Estimates for ideal, clean interfaces

According to ML-predicted r2SCAN+rVV10, V<sub>2</sub>GaC(0001) on a Ca<sub>2</sub>V<sub>2</sub>O<sub>7</sub>(001) substrate (remark: this method failed a lab check: work of separation) has a work of separation of 2.55 J/m².
According to ML-predicted r2SCAN+rVV10, V(110) on a Sr<sub>4</sub>P<sub>2</sub>O(101) substrate (remark: this method failed a lab check: work of separation) has a work of separation of 1.68 J/m².
At the ML-predicted r2SCAN+rVV10 level, tetragonal ZrO<sub>2</sub>(100) on a MgS(100) substrate shows a work of separation of 0.67 J/m².
At the ML-predicted r2SCAN+rVV10 level, P42/mnm IrO2(101) on P-3m1 HfTe2(0001) shows a work of separation of 0.46 J/m².
According to ML-predicted r2SCAN+rVV10, BeTe(100) on a cubic SrZrO<sub>3</sub>(100) substrate has a work of separation of 1.88 J/m².
At the ML-predicted r2SCAN+rVV10 level, LuNiSb(110) on a Cs<sub>2</sub>GeF<sub>6</sub>(110) substrate shows a work of separation of 0.56 J/m².
According to ML-predicted r2SCAN+rVV10, Zr(0001) on a VRh<sub>3</sub>(100) substrate has a work of separation of 5.34 J/m².
According to ML-predicted r2SCAN+rVV10, TaGe<sub>2</sub>(0001) on a cubic CuI(110) substrate (remark: this method failed a lab check: work of separation) has a work of separation of 1.15 J/m².
At the ML-predicted r2SCAN+rVV10 level, Im-3m Ta(111) on I41md NbAs(001) shows a work of separation of 4.61 J/m².
According to ML-predicted r2SCAN+rVV10, RbCl(110) on a ScAuSn(110) substrate has a work of separation of 0.79 J/m².
At the ML-predicted r2SCAN+rVV10 level, Ta<sub>3</sub>AlC<sub>2</sub>(0001) on a NbBO<sub>4</sub>(110) substrate (remark: this method failed a lab check: work of separation) shows a work of separation of 3.21 J/m².
At the ML-predicted r2SCAN+rVV10 level, P63/mmc NbSe2(0001) on R-3m Ba3V2O8(0001) (remark: this method failed a lab check: work of separation) shows a work of separation of 0.39 J/m².
At the ML-predicted r2SCAN+rVV10 level, I4/mmm Sr4As2O(001) on R-3c AlF3(01-12) shows a work of separation of 0.59 J/m².
At the ML-predicted r2SCAN+rVV10 level, Mo(100) on a cubic La<sub>2</sub>O<sub>3</sub>(110) substrate (remark: this method failed a lab check: work of separation) shows a work of separation of 1.64 J/m².
According to ML-predicted r2SCAN+rVV10, NbPd<sub>3</sub>(101) on a FeNi(100) substrate has a work of separation of 4.77 J/m².
At the ML-predicted r2SCAN+rVV10 level, Pm-3m BaMoO3(100) on P42/mnm IrO2(110) shows a work of separation of 2.27 J/m².
According to ML-predicted r2SCAN+rVV10, Pm-3m CoGa(110) on P21/m ZrTe3(10-1) has a work of separation of 1.28 J/m².
According to ML-predicted r2SCAN+rVV10, ZrSiS(001) on an YSi(010) substrate has a work of separation of 1.48 J/m².
According to ML-predicted r2SCAN+rVV10, Pd<sub>3</sub>B(010) on a Ca<sub>2</sub>Si(001) substrate (remark: this method failed a lab check: work of separation) has a work of separation of 2.35 J/m².
According to ML-predicted r2SCAN+rVV10, TlBiS<sub>2</sub>(10-14) on a CsAu(100) substrate has a work of separation of 0.57 J/m².
According to ML-predicted r2SCAN+rVV10, Dy(0001) on a TaGe<sub>2</sub>(0001) substrate has a work of separation of 3.16 J/m².
At the ML-predicted r2SCAN+rVV10 level, TaO<sub>2</sub>(100) on a CrSBr(001) substrate (remark: this method failed a lab check: work of separation) shows a work of separation of 0.35 J/m².
At the ML-predicted r2SCAN+rVV10 level, NiSi<sub>2</sub>(111) on a TaNi<sub>3</sub>(100) substrate shows a work of separation of 3.8 J/m².
At the ML-predicted r2SCAN+rVV10 level, Ni(111) on a Ti<sub>2</sub>C(110) substrate shows a work of separation of 3.68 J/m².
At the ML-predicted r2SCAN+rVV10 level, SrF<sub>2</sub>(110) on a SrHBr(001) substrate shows a work of separation of 0.2 J/m².
At the ML-predicted r2SCAN+rVV10 level, cubic La(111) on an IrO<sub>2</sub>(110) substrate shows a work of separation of 5.25 J/m².
According to ML-predicted r2SCAN+rVV10, MgI<sub>2</sub>(01-11) on a Cu<sub>2</sub>CdGeSe<sub>4</sub>(001) substrate has a work of separation of 0.27 J/m².
At the ML-predicted r2SCAN+rVV10 level, Nb<sub>5</sub>Si<sub>3</sub>(100) on a bcc W(100) substrate shows a work of separation of 5.04 J/m².
According to ML-predicted r2SCAN+rVV10, the Sr(111)/Sr-terminated orthorhombic perovskite-structured SrZrO<sub>3</sub>(010) interface (remark: this method failed a lab check: a work of adhesion's change between two substrates) has a work of separation of 0.68 J/m².
At the ML-predicted r2SCAN+rVV10 level, MgAu(110) on a Hf<sub>5</sub>Ge<sub>3</sub>(10-10) substrate shows a work of separation of 2.98 J/m².
According to ML-predicted r2SCAN+rVV10, Fm-3m Ca(111) on Pnma NiGe(011) has a work of separation of 2.4 J/m².
At the ML-predicted r2SCAN+rVV10 level, Pm-3m ScAl3(110) on I-42m V3S(110) shows a work of separation of 2.52 J/m².